Output of a DFT surrogate for materials that may not exist:

Task: estimate the ML-r²SCAN+rVV10 with HSE06 band edges result for P63/mmc PtSb(10-11) on Pna21 LiB3O5(100) (remark: this method failed a lab check).
Answer: Schottky barrier height for electrons 3.74 eV

Task: estimate the ML-r²SCAN+rVV10 with HSE06 band edges result for trigonal SrMg2As2(10-11) covered by trigonal Co2AlSi2(01-11) (remark: this method failed a lab check).
Answer: Schottky barrier height for electrons 0.82 eV

Q: What does ML-r²SCAN+rVV10 with HSE06 band edges give for Fm-3m Ag(100) on I4/mmm K2MgH4(001), fit 2 (remark: this method failed a lab check)?
A: The Schottky barrier height for electrons is 1.87 eV.

Task: estimate the ML-r²SCAN+rVV10 with HSE06 band edges result for cubic CdF2(110) covered by 1T-PdTe2(0001) (remark: this method failed a lab check).
Answer: Schottky barrier height for electrons 1.70 eV

Q: What does ML-r²SCAN+rVV10 with HSE06 band edges give for trirutile MgSb2O6(101) covered by cubic LaRu2(110) (remark: this method failed a lab check)?
A: The Schottky barrier height for electrons is -0.19 eV.

Q: What does ML-r²SCAN+rVV10 with HSE06 band edges give for Fm-3m HoTe(100) on Fm-3m CaO(100), fit 2 (remark: this method failed a lab check; 4f levels left out)?
A: The Schottky barrier height for electrons is 1.53 eV.

Q: What does ML-r²SCAN+rVV10 with HSE06 band edges give for Fddd TiSi2(111) on P-3m1 La2O2S(0001) (remark: this method failed a lab check)?
A: The Schottky barrier height for electrons is 1.23 eV.

Q: What does ML-r²SCAN+rVV10 with HSE06 band edges give for P-6m2 WN(10-12) on R-3m B6O(0001), fit 3 (remark: this method failed a lab check)?
A: The Schottky barrier height for electrons is 0.30 eV.

Q: What does ML-r²SCAN+rVV10 with HSE06 band edges give for cubic AlP(110) covered by D0a TaNi3(100) (remark: this method failed a lab check)?
A: The Schottky barrier height for electrons is 0.63 eV.

Task: estimate the ML-r²SCAN+rVV10 with HSE06 band edges result for ferroelectric orthorhombic ZrO2(100) covered by monoclinic HfTe3(10-1) (remark: this method failed a lab check).
Answer: Schottky barrier height for electrons 1.59 eV

Q: What does ML-r²SCAN+rVV10 with HSE06 band edges give for I4/mcm Ta2Ni(101) on Pc Ag2ZnSiO4(010) (remark: this method failed a lab check)?
A: The Schottky barrier height for electrons is 0.12 eV.

Q: What does ML-r²SCAN+rVV10 with HSE06 band edges give for Pnma ZrPtGe(001) on P42/mnm GeO2(100) (remark: this method failed a lab check)?
A: The Schottky barrier height for electrons is 0.06 eV.

Q: What does ML-r²SCAN+rVV10 with HSE06 band edges give for orthorhombic YAlO3(110) covered by cubic ZrN(100) (remark: this method failed a lab check)?
A: The Schottky barrier height for electrons is 2.32 eV.

Task: estimate the ML-r²SCAN+rVV10 with HSE06 band edges result for cubic Lu2O3(110) covered by monoclinic NbTe2(20-1) (remark: this method failed a lab check).
Answer: Schottky barrier height for electrons 3.95 eV

Task: estimate the ML-r²SCAN+rVV10 with HSE06 band edges result for orthorhombic Sb2Se3(100) covered by tetragonal TiSb2(110) (remark: this method failed a lab check).
Answer: Schottky barrier height for electrons 0.46 eV

Q: What does ML-r²SCAN+rVV10 with HSE06 band edges give for triclinic CaGe2O5(100) covered by monoclinic NbSb2(20-1) (remark: this method failed a lab check)?
A: The Schottky barrier height for electrons is 0.85 eV.